Machine-learning estimates, not calculations

Compound	Functional	Remark	Result
Fm-3m Ir(110) on Fm-3m SrF2(110)	ML-predicted r²SCAN+rVV10	this method failed a lab check: work of separation	separation work 0.71 J m⁻²
Fm-3m ScB12(111) on Fd-3m Si(100)	ML-predicted r²SCAN+rVV10	this method failed a lab check: work of separation	separation work 3.36 J m⁻²
tetragonal AgInS2 (101) on top of hexagonal WSe2 (0001)	ML-predicted r²SCAN+rVV10	-	separation work 0.3 J m⁻²
P6222 NbGe2(10-10) on P21/m ZrTe3(10-1)	ML-predicted r²SCAN+rVV10	-	separation work 1.56 J m⁻²
monoclinic Ni3Sn4 (20-1) on top of hexagonal Tm (0001)	ML-predicted r²SCAN+rVV10	-	separation work 3.13 J m⁻²
Fm-3m ScB12(100) on P6/mmm NbAu2(10-11)	ML-predicted r²SCAN+rVV10	-	separation work 3.04 J m⁻²
Pm-3m TiRe(111) on Pm-3m YMg(110)	ML-predicted r²SCAN+rVV10	-	separation work 3.43 J m⁻²
P-3m1 Tm2O2S(0001) on Fd-3m Si(111)	ML-predicted r²SCAN+rVV10	-	separation work 1.84 J m⁻²
P42/nmc ZrO2(001) on P4/nmm BaZrN2(001)	ML-predicted r²SCAN+rVV10	-	separation work 0.7 J m⁻²
hexagonal NbAu2 (11-20) on top of monoclinic Bi2Se3O10 (110)	ML-predicted r²SCAN+rVV10	this method failed a lab check: work of separation	separation work 2.55 J m⁻²
tetragonal CuAu (001) on top of cubic BaO (100)	ML-predicted r²SCAN+rVV10	this method failed a lab check: work of separation	separation work 1.28 J m⁻²
tetragonal MoO2 (100) on top of cubic SrO (100)	ML-predicted r²SCAN+rVV10	this method failed a lab check: work of separation	separation work 0.92 J m⁻²
tetragonal Ir3Si (001) on top of CsCl-type TlCl (100)	ML-predicted r²SCAN+rVV10	this method failed a lab check: work of separation	separation work 0.91 J m⁻²
I-42d ZnCN2(110) on Pnnm FeAs2(001)	ML-predicted r²SCAN+rVV10	-	separation work 1.04 J m⁻²
Ni(001) on MoB(110) (α-MoB structure)	ML-predicted r²SCAN+rVV10	this method has passed no lab check, and failed one on pairs that react	ideal work of separation (W_sep) 4.26 J m⁻²
cubic LaRh2 (110) on top of rhombohedral BiAlO3 (11-20)	ML-predicted r²SCAN+rVV10	this method failed a lab check: work of separation	separation work 2.92 J m⁻²
monoclinic CuAl (11-2) on top of cubic SrMg (100)	ML-predicted r²SCAN+rVV10	-	separation work 2.09 J m⁻²
tetragonal Nb4O5 (201) on top of rhombohedral TlErS2 (0001)	ML-predicted r²SCAN+rVV10	this method failed a lab check: work of separation	separation work 0.51 J m⁻²
F-43m AlAs(110) on P3121 Se(10-10)	ML-predicted r²SCAN+rVV10	-	separation work 0.52 J m⁻²
bcc Li (100) on top of monoclinic Pt5Se4 (001)	ML-predicted r²SCAN+rVV10	-	separation work 2.6 J m⁻²
hexagonal Zr (10-10) on top of α-Ga (111)	ML-predicted r²SCAN+rVV10	-	separation work 3.34 J m⁻²
Ti (0001) on top of BaF2 (110) (fluorite structure)	ML-predicted r²SCAN+rVV10	this method failed a lab check: a work of adhesion's change between two substrates	ideal work of separation (W_sep) 0.91 J m⁻²
Pm-3m SrHg(110) on Pm-3n W(110)	ML-predicted r²SCAN+rVV10	-	separation work 2.24 J m⁻²
tetragonal Ir3Si (101) on top of trigonal Ti2O (01-11)	ML-predicted r²SCAN+rVV10	-	separation work 4.7 J m⁻²
hexagonal Pt2Ge (10-10) on top of tetragonal Ti5Si4 (101)	ML-predicted r²SCAN+rVV10	-	separation work 4.01 J m⁻²
La(111) on NbB(010) (CrB structure)	ML-predicted r²SCAN+rVV10	this method has passed no lab check, and failed one on pairs that react	ideal work of separation (W_sep) 3.09 J m⁻²
cubic Pd3Sn (111) on top of hexagonal BeO (11-20)	ML-predicted r²SCAN+rVV10	this method failed a lab check: work of separation	separation work 0.62 J m⁻²
Fm-3m YSe(100) on Fm-3m Rh2P(111)	ML-predicted r²SCAN+rVV10	-	separation work 2.09 J m⁻²
P63/mmc Ta3AlC2(0001) on R-3m PtCoO2(01-12)	ML-predicted r²SCAN+rVV10	-	separation work 4.17 J m⁻²
tetragonal YB4 (100) on top of α-Ta (110)	ML-predicted r²SCAN+rVV10	-	separation work 3.15 J m⁻²
P63mc PbI2(0001) on Pm-3m KMgH3(110)	ML-predicted r²SCAN+rVV10	-	separation work 0.19 J m⁻²
I4/mcm CuAl2(110) on P-3m1 HfSe2(0001)	ML-predicted r²SCAN+rVV10	this method failed a lab check: work of separation	separation work 0.5 J m⁻²